Learned estimates of DFT results for possibly hypothetical materials (not first-principles results):

Formula, Theory, Remark, Young's modulus [GPa]
S0.53Ge0.35In0.12 glass, ML-r2SCAN+rVV10, a learned potential made the glass, 36.3
amorphous Si73Al27 oxynitride with 89% N, ML-r2SCAN+rVV10, a learned potential made the glass, 238
Si0.65Ca0.35O1.65 glass, ML-r2SCAN+rVV10, a learned potential made the glass, 68
amorphous Si78Mo11Al11 oxynitride with 33% N, ML-r2SCAN+rVV10, a learned potential made the glass, 125
Ta0.7Mg0.3O2.05 glass, ML-r2SCAN+rVV10, a learned potential made the glass, 101
amorphous Si61Mg28Zr11 oxide, ML-r2SCAN+rVV10, a learned potential made the glass, 85
Ti0.78Bi0.22O1.89 glass, ML-r2SCAN+rVV10, a learned potential made the glass, 102
"silicon calcium boron oxynitride glass (Ca/(Si+Ca+B) = 0.2, B/(Si+Ca+B) = 0.12, N/(N+O) = 0.47)", ML-r2SCAN+rVV10, a learned potential made the glass, 114
Se0.58Ge0.33Sn0.09 glass, ML-r2SCAN+rVV10, a learned potential made the glass, 23.0
amorphous Ba33Ga28Zr27La12 oxide, ML-r2SCAN+rVV10, a learned potential made the glass, 69
amorphous Co37Fe41Mo14Nb8, ML-r2SCAN, a learned potential made the glass; the modulus is about 15% above a fully relaxed glass's, 156
amorphous Ni59B34Y7, ML-r2SCAN, a learned potential made the glass; the modulus is about 15% above a fully relaxed glass's, 151
La0.33Zr0.33Ga0.23In0.11O1.66 glass, ML-r2SCAN+rVV10, a learned potential made the glass, 102
Hf0.8Ge0.09Ta0.07Si0.04O2.04 glass, ML-r2SCAN+rVV10, a learned potential made the glass, 135
Se0.92Sn0.08 glass, ML-r2SCAN+rVV10, a learned potential made the glass, 12.5
amorphous Ge33Te19Sb48, ML-r2SCAN+rVV10, a learned potential made the glass, 35.4